Machine-learning estimates, not calculations

Pm-3n Nb3Sn(110) on Pm-3m TiRu(110) by ML-predicted r2SCAN+rVV10 → work of separation 4.76 J/m²
Ta (110) in contact with rutile-structured SnO2 (100) by ML-predicted r2SCAN+rVV10 (remark: this method failed a lab check: a work of adhesion's change between two substrates) → work of separation 4.62 J/m²
BaMoO3 (100)/Ag2F (10-10) junction by ML-predicted r2SCAN+rVV10 → work of separation 1.89 J/m²
cubic ZnS (110)/Lu2O3 (110) junction by ML-predicted r2SCAN+rVV10 → work of separation 1.39 J/m²
Ti3O (0001)/MgAl2C2 (0001) junction by ML-predicted r2SCAN+rVV10 (remark: this method failed a lab check: work of separation) → work of separation 2.64 J/m²
Mo2C (101)/Li (110) junction by ML-predicted r2SCAN+rVV10 → work of separation 2.47 J/m²
P4/mmm NbRu(111) on P4/mmm FePd(101) by ML-predicted r2SCAN+rVV10 → work of separation 3.93 J/m²
SnO (001)/SrWO4 (001) junction by ML-predicted r2SCAN+rVV10 → work of separation 0.45 J/m²
Fm-3m LaS(100) on F-43m BP(100) by ML-predicted r2SCAN+rVV10 (remark: this method failed a lab check: work of separation) → work of separation 1.67 J/m²
Ti5Al2C3 (0001)/Au (110) junction by ML-predicted r2SCAN+rVV10 → work of separation 3.98 J/m²
Cmcm ZrSi(111) on P21212 Pd7Se4(010) by ML-predicted r2SCAN+rVV10 → work of separation 2.67 J/m²
Os (0001) in contact with In2O3 (01−12) (corundum type) by ML-predicted r2SCAN+rVV10 (remark: this method failed a lab check: a work of adhesion's change between two substrates) → work of separation 2.05 J/m²
P42/mnm Ti2N(110) on Fm-3m LaSb(100) by ML-predicted r2SCAN+rVV10 → work of separation 1.87 J/m²
Fm-3m CaO(100) on Fm-3m CsF(100) by ML-predicted r2SCAN+rVV10 → work of separation 0.33 J/m²
AlN (10-10)/ZnCl2 (110) junction by ML-predicted r2SCAN+rVV10 → work of separation 1.08 J/m²
NbGa3 (101)/Cu (100) junction by ML-predicted r2SCAN+rVV10 → work of separation 2.99 J/m²